Estimates, from a fitted model

Columns: ML-estimated fundamental band gap [electron volts]; ML-estimated Hill shear modulus [GPa]; ML-estimated energy of formation [eV/atom]; ML-estimated melting temperature [kelvins]; ML-estimated thermal conductivity [W/(m K)]
Ag0.16Cu1.69Zn0.66Cd0.44SnS4.1 1.41, 26.0, -0.56, 1192, 2.10
Al3Cs3S20Sn7 2.74, 14.1, -0.92, 1116, 0.78
Cu2ZnSn0.91Ge0.09Se4 1.03, 25.4, -0.48, 1119, 3.33
BeGeTe2 1.09, 21.1, -0.28, 1008, 4.52
C2/c SrSi0.9Ge0.1O3 6.55, 48.4, -3.33, 1850, 2.19
Er2O16P4Sr3 7.09, 45.6, -3.31, 1737, 1.69
EuRbS4 1.76, 14.9, -1.34, 1052, 1.34
Pm-3m Ba0.95Sr0.05ZrO3 4.92, 99, -3.69, 2842, 5.9
MgCu2GeSe4 1.61, 23.4, -0.59, 1124, 2.13
GeMg2S4 3.15, 29.9, -1.19, 1392, 2.12
Ag2In2S6Si 2.41, 17.9, -0.63, 1173, 0.72
Ce2MnCuO6 1.22, 58, -2.80, 1818, 2.97
LiMn2O6Sc 1.55, 92, -2.48, 1683, 3.46
O18Sr2Te3V4 2.53, 29.8, -2.18, 1170, 1.42
CsCeGeS4 2.71, 13.9, -1.57, 1408, 0.95
AgCr5Se8 0.74, 26.6, -0.65, 1382, 1.69